{"compound": "P3Pt2Sr", "space_group": "No. 14", "method": "ML-r2SCAN", "K [GPa]": 96}
{"compound": "NiO3SeSrZn2", "space_group": "No. 3", "method": "ML-r2SCAN", "K [GPa]": 79}